Surrogate-model predictions for known or invented materials (not simulated directly)

* UHf2Pt [P4/mmm]: ML-r²SCAN cohesive energy 6.50 eV/atom
* gadolinium tantalum silver oxide (Gd8TaAgO14) [P2/c]: ML-r²SCAN cohesive energy 6.84 eV/atom
* W-Cr-Bi compound WCr2Bi6 [P-6m2]: ML-r2SCAN+rVV10 cohesive energy 3.18 eV/atom
* Sc-Ir-Ga compound Sc6IrGa5 [Cmmm]: ML-r²SCAN cohesive energy 4.52 eV/atom
* Na3SF [Pm-3m]: ML-r²SCAN cohesive energy 3.32 eV/atom
* YGe2Si [I-4m2]: ML-r²SCAN cohesive energy 4.48 eV/atom
* strontium gallium phosphide (SrGaP2) [Cmcm]: ML-r²SCAN cohesive energy 3.61 eV/atom
* La3Pd7Y2 [R-3m]: ML-r²SCAN cohesive energy 4.90 eV/atom
* barium palladium germanide (Ba2Pd9Ge16) [Immm]: ML-r²SCAN cohesive energy 4.18 eV/atom
* Ta5Cu5P4C6 [Pmmm]: ML-r²SCAN cohesive energy 6.22 eV/atom
* Ba-Rh compound Ba3Rh2 [R-3]: ML-r²SCAN cohesive energy 3.54 eV/atom
* Y10MgScMn6Ir6 [Cmmm]: ML-r²SCAN cohesive energy 5.10 eV/atom
* Be19SnN10S2 [Ccce]: ML-r²SCAN cohesive energy 4.95 eV/atom
* Pb3O2(SeO3) [Cmc2_1]: ML-r2SCAN+rVV10 cohesive energy 4.11 eV/atom
* BaGe6 [Cmcm]: ML-r²SCAN cohesive energy 3.83 eV/atom
* YTc4Sn2 [Pnnm]: ML-r²SCAN cohesive energy 5.32 eV/atom
* Ac-Co-Nb compound AcCo2Nb2 [C2/c]: ML-r²SCAN cohesive energy 5.20 eV/atom
* MgCo11Si3B [Pm-3n]: ML-r²SCAN cohesive energy 4.79 eV/atom
* SmH2ClO2 [P2_1]: ML-r2SCAN+rVV10 cohesive energy 4.97 eV/atom
* Y-Cr-Pd compound Y16CrPd47 [I4/mmm]: ML-r²SCAN cohesive energy 4.94 eV/atom
* platinum aluminum selenide (Pt2AlSe2) [I4/mmm]: ML-r2SCAN+rVV10 cohesive energy 4.73 eV/atom
* Ag2TeS2 [Cmc2_1]: ML-r2SCAN+rVV10 cohesive energy 3.02 eV/atom
* cobalt gallium phosphide (CoGa2P) [P4/mmm]: ML-r²SCAN cohesive energy 3.55 eV/atom
* sodium strontium tantalum oxide (Na3Sr2TaO6) [Fddd]: ML-r²SCAN cohesive energy 5.31 eV/atom
* ZnW2CN2 [P6_3/mmc]: ML-r²SCAN cohesive energy 6.11 eV/atom
* Sc-Pu-Al-Sn compound Sc2Pu4AlSn [Amm2]: ML-r²SCAN cohesive energy 3.82 eV/atom
* VTeO4Cl [P2_1]: ML-r²SCAN cohesive energy 4.51 eV/atom
* C4H10BrP [Pnma]: ML-r2SCAN+rVV10 cohesive energy 3.95 eV/atom
* cobalt diselenide [P-3m1]: ML-r2SCAN+rVV10 cohesive energy 3.80 eV/atom
* LiYS2 [C2/m]: ML-r2SCAN+rVV10 cohesive energy 5.14 eV/atom
* In2Au5Zn12 [R-3m]: ML-r²SCAN cohesive energy 2.19 eV/atom
* palladium copper germanide (Pd8Cu2Ge) [C2/m]: ML-r²SCAN cohesive energy 4.24 eV/atom